Values estimated by a neural network for possibly hypothetical materials (not calculations).

[ML-r2SCAN meta-GGA] Zn2PdSr [No. 160]: ε″ (interband, 0.75 eV) = 31.2